Machine-learning estimates

When LaCuMgS$_{3}$ (P31m) is calculated with ML-r2SCAN, the effective mass (holes) is 1.46 m0.
We ran ML-r2SCAN+rVV10 on amorphous 27.4Al$_{2}$O$_{3}$-52.2HfO$_{2}$-20.4TiO$_{2}$ (mol%) (remark: a learned potential made the glass) and found that its Young's modulus is 149 GPa.
When Sc$_{4}$AlP$_{4}$ (I4/mmm) is calculated with ML-r2SCAN, the compression modulus is 99 GPa.
When RhSn2 on CdZnTe2(110) is calculated with ML-r2SCAN with HSE06 band edges (remark: this method failed a lab check), the n-type Schottky barrier height is 0.69 eV.
When CoNi6Ru (P4/mmm) is calculated with ML-r2SCAN, the compression modulus is 221 GPa.
When Li2NpPuS4 (P2/m) is calculated with ML-r2SCAN, the m$_{e}$* is 8.0 m0.
We ran ML-r2SCAN on CdZnGe$_{2}$As$_{4}$ (I$\bar{4}$) and found that its ε$_{∞}$ (r2SCAN) is 14.5.
When amorphous Zr33Se56S11 is calculated with ML-r2SCAN+rVV10 (remark: a learned potential made the glass), the Young's modulus is 46.2 GPa.
When amorphous Ga0.5Si0.5O1.27N0.32 on Si is calculated with ML-r2SCAN with hybrid band edges (remark: a learned potential made the glass; this method failed a lab check), the conduction-band offset ΔE$_{c}$ (insulator minus the semiconductor) is 0.76 eV.
We ran ML-r2SCAN+rVV10 with HSE06 band edges on the rhombohedral cesium dichloroiodide (11$\bar{2}$0)/cubic zirconia(110) interface and found that its E$_{v}$(film) - E$_{v}$(substrate) is 0.17 eV.
We ran ML-r2SCAN on Sr$_{4}$Mg$_{4}$Be$_{2}$CuO$_{11}$ (Amm2) and found that its shear modulus G is 70 GPa.
When the amorphous Si$_{0.6}$Dy$_{0.4}$O$_{1.8}$–gallium arsenide interface is calculated with ML-r2SCAN with hybrid band edges (remark: a learned potential made the glass; this method failed a lab check; 4f levels left out), the conduction-band offset ΔE$_{c}$ (insulator minus the semiconductor) is 2.95 eV.